A fitted model's guesses for known or invented materials (not calculations)

[ML-r²SCAN] interface between largely disordered Al₃Pt and a-HfSiO₄ (remark: a learned potential made the glass; this method failed a lab check): effective work function of the metal on the dielectric = 3.92 eV
[ML-r²SCAN] interface between crystalline Ta₃AlN₄ and a-ZrO₂ (remark: a learned potential made the glass; this method failed a lab check): effective work function of the metal on the dielectric = 3.93 eV
[ML-r²SCAN] interface between SbTa and a-Al₂O₃, interfacial oxygen 2 nm⁻² (remark: a learned potential made the glass; this method failed a lab check): effective work function of the metal on the dielectric = 4.79 eV
[ML-r²SCAN] CaSi on amorphous HfSiO4 with 2 O/nm² between them (remark: a learned potential made the glass; this method failed a lab check): effective work function of the metal on the dielectric = 3.79 eV
[ML-r²SCAN] interface between FePt and a-ZrO₂ (remark: a learned potential made the glass; this method failed a lab check): effective work function of the metal on the dielectric = 4.74 eV
[ML-r²SCAN] crystalline AlW on amorphous Al2O3 (remark: a learned potential made the glass; this method failed a lab check): effective work function of the metal on the dielectric = 3.88 eV
[ML-r²SCAN] interface between Os₃Al and a-Al₂O₃, interfacial oxygen 7 nm⁻² (remark: a learned potential made the glass; this method failed a lab check): effective work function of the metal on the dielectric = 4.95 eV
[ML-r²SCAN] interface between Nb₃Zr and a-Al₂O₃, interfacial oxygen 2 nm⁻² (remark: a learned potential made the glass; this method failed a lab check): effective work function of the metal on the dielectric = 3.83 eV
[ML-r²SCAN] interface between crystalline MnRuN₂ and a-HfSiO₄ (remark: a learned potential made the glass; this method failed a lab check): effective work function of the metal on the dielectric = 4.54 eV
[ML-r²SCAN] RhMg on amorphous HfO2 (remark: a learned potential made the glass; this method failed a lab check): effective work function of the metal on the dielectric = 3.62 eV
[ML-r²SCAN] crystalline TiWN2 on amorphous SiO2 (remark: a learned potential made the glass; this method failed a lab check): effective work function of the metal on the dielectric = 3.58 eV
[ML-r²SCAN] crystalline OsMoN2 on amorphous Al2O3 with 4.5 O/nm² between them (remark: a learned potential made the glass; this method failed a lab check): effective work function of the metal on the dielectric = 5.29 eV
[ML-r²SCAN] interface between crystalline W₃YC₄ and a-HfO₂ (remark: a learned potential made the glass; this method failed a lab check): effective work function of the metal on the dielectric = 3.92 eV
[ML-r²SCAN] interface between Mo₃Zr and a-ZrO₂, interfacial oxygen 7 nm⁻² (remark: a learned potential made the glass; this method failed a lab check): effective work function of the metal on the dielectric = 4.01 eV
[ML-r²SCAN] interface between Ni₃Ta and a-HfO₂ (remark: a learned potential made the glass; this method failed a lab check): effective work function of the metal on the dielectric = 4.10 eV
[ML-r²SCAN] interface between crystalline W₃AlPd₄ and a-HfO₂ (remark: a learned potential made the glass; this method failed a lab check): effective work function of the metal on the dielectric = 4.26 eV